Estimates, from a fitted model

Columns: ML-estimated linear thermal expansion coefficient [10⁻⁶/K]; ML-estimated room-temperature thermal conductivity [W/m·K]
neodymium chromium oxide (Nd2Cr5O18) 13, 1.95
Cu0.85Ni0.15 intermetallic [Fm-3m, #225] 16, 203
chromium gallium oxide (Cr0.57Ga1.43O3) 8, 6.1
neodymium digermanate (Nd2Ge2O7) 8, 2.21
CuMgAs2O7 7.8, 3.87
magnesium selenate (MgSeO4) 12, 5.2
tantalum titanium carbide (Ta0.85Ti0.15C0.98) 7.1, 38.5
KLu(WS4)2 17, 1.68
Mo0.35V0.65 intermetallic 7.5, 54
Cs9NiHg3Cl17 32, 0.373
Cu2Li2S3O12 13, 2.76
SbP10S4 13, 3.36
Fe3P4.2HN2.8O14 11, 2.76
Zn2Se3O8 17, 1.61
CsGeTaSe5 18, 0.65
AgFe2B2 12, 15.7
Nd3Te(ClS2)3 16, 0.95
CaAl4Ge2SeS6 10, 1.31
yttrium potassium silver sulfide (Y4KAg3S8) 13, 1.19
cadmium magnesium oxide (Cd0.2Mg0.8O) 12, 8.3
Pt0.84Rh0.16 intermetallic 9, 49.4
Tl0.25Sn4.75Ge6 7.8, 3.67
Ti2WO6 [P42/mnm] 7.6, 4.66
Hf11Ti2GeB9 7.3, 22.5